Surrogate-model predictions

Formula & Symmetry & Case & Method & Remark & (1-/0) thermodynamic transition level above the valence band edge [eV] \\
\hline
monoclinic hafnia & P2$_{1}$/c, No. 14 & B–Sn complex (B$_{\mathrm{Hf}}$–Sn$_{\mathrm{Hf}}$) & ML-HSE06 hybrid DFT & shallow levels aren't counted & 0.99 \\